Predictions of a model fitted to DFT for materials that may not exist (not simulated directly).

With ML-r2SCAN, we obtain for Nb5Ni4Bi4 in I4/m a C13 of 80 GPa. Calculations on Be₂Co₆Mg₆S₁₇Se₉ in No. 148 with ML-r2SCAN yield a C13 of 41 GPa. Calculations on Fe₄Mn₂Pd₉Si₂ in No. 123 with ML-r2SCAN yield a C13 of 145 GPa. Calculations on AgAu₂SnTe₄ in No. 121 with ML-r²SCAN+rVV10 yield a C13 of 51 GPa.